Values estimated by a neural network for possibly hypothetical materials (not first-principles results)

Rb2ZrBr5F [Cm] / ML-HSE06 / predicted band gap 3.92 eV
Ag6Y3As4S12 [R3] / ML-HSE06 / predicted band gap 0.00 eV
Sn2IF3 [P3m1] / ML-HSE06 / predicted band gap 3.03 eV
Rb3B6S10Cl [R3m] / ML-HSE06 / predicted band gap 4.01 eV
Rb2GeTe3O12 [R-3m] / ML-HSE06 / predicted band gap 2.62 eV
TlCaSeBr [R3m] / ML-HSE06 / predicted band gap 3.06 eV
Mg10Ni3O16 [C2/m] / ML-HSE06 / predicted band gap 2.96 eV
K6Ac3Ce2ScS12 [P-1] / ML-HSE06 / predicted band gap 3.10 eV
Sr2SeS [R-3m] / ML-HSE06 / predicted band gap 3.15 eV
CsRb2Na(TeO3)2 [P321] / ML-HSE06 / predicted band gap 4.69 eV
NaLi2Pr3Te3Se3 [R3m] / ML-HSE06 (remark: 4f levels left out) / predicted band gap 1.84 eV
CsZnAsTe3 [P21/m] / ML-HSE06 / predicted band gap 1.33 eV
NaGa2SbSe2 [I-4m2] / ML-HSE06 / predicted band gap 1.02 eV
Rb3Na3MgBr8 [R-3m] / ML-HSE06 / predicted band gap 5.22 eV
BaPuBiO6 [P-31c] / ML-HSE06 / predicted band gap 2.76 eV
Ba2Ca2As6H22C5 [P21] / ML-DD-r²SCANH / predicted band gap 3.66 eV